Surrogate-model predictions

[ML-HSE06] baddeleyite-type HfO2, arsenic atom occupying a hafnium site next to a tantalum atom occupying a hafnium site: charge-neutral pair binding energy = 1.9 eV
[surrogate HSE06] 2H-AlN, nearest-neighbor pair of Zn in place of one Al atom and La replacing an Al atom: E_B (neutral) = 0.5 eV
[ML-HSE06] α-Al2O3, F on O's site next to Mn on Al's site: association energy for F_O(-1) + Mn_Al(-2) → F_O–Mn_Al(-3) = 1.21 eV
[ML-HSE06] α-quartz SiO2, C_i defect with one B atom in place of a host Si atom as its nearest neighbour: charge-conserving binding energy for B_Si(-1) + C_i(0) → B_Si–C_i(-1) = 1.03 eV
[estimated HSE06] 4H-SiC, sulfur replacing a carbon atom paired with sulfur substituting for carbon: neutral-state association energy = 0.27 eV